InAlP2(001) contacted by Yb3Si5
functional: ML-r²SCAN
areal energy density of the interface: -0.07 J m⁻²